Estimated by a model fitted to DFT

crystal; method; separation work [J/m^2]
Fm-3m TbN(100) on Cmc21 Gd3GaO6(110); surrogate r2SCAN+rVV10; 1.16